Surrogate-model predictions

- YScO3 (001) grown on Cu3VSe4 (110): ML-r2SCAN+rVV10 separation work 0.96 J/m2
- Pbcn W2C(010) on I4/mmm Sr2ZnN2(110): ML-r2SCAN+rVV10 (remark: this method failed a lab check: work of separation) separation work 3.24 J/m2
- MgAl2O4 (100) grown on PdSe2 (001): ML-r2SCAN+rVV10 separation work 0.56 J/m2
- P4/mmm FePt(101) on P-3m1 SrMg2Sb2(10-11): ML-r2SCAN+rVV10 (remark: this method failed a lab check: work of separation) separation work 1.5 J/m2
- hexagonal CdSe (0001)A grown on ZnTe (111)B: ML-r2SCAN+rVV10 separation work 1.3 J/m2
- P4/mbm YB4(110) on Imm2 SrSi6N8(010): ML-r2SCAN+rVV10 (remark: this method failed a lab check: work of separation) separation work 2.8 J/m2
- InNbO4 (010) grown on MgPdF6 (01-12): ML-r2SCAN+rVV10 separation work 0.83 J/m2
- BaGeF6 (10-10) grown on SiO2 (100) [I-42d]: ML-r2SCAN+rVV10 separation work 1.41 J/m2